Machine-learning estimates, not calculations

Compound	Symmetry	Case	Theory	Result
ZrO2	P42/nmc	Si interstitial in charge state -2, tetragonal	ML-predicted r2SCAN	migration enthalpy 1.24 eV
bixbyite Sc2O3	-	+2 state of C substituting O and migrating via a O vacancy	surrogate HSE06	diffusion barrier 1.89 eV
InGaAs2	-	F on As moving with a neighbouring V_As with charge +1, ordered zinc-blende	ML-r2SCAN	diffusion barrier 2.38 eV
bulk 2H-MoS2	-	H_i(+1)	surrogate r2SCAN	migration barrier 0.57 eV
SiC	P63mc	interstitially diffusing Ni in charge state +2, 4H	surrogate r2SCAN	migration barrier 2.38 eV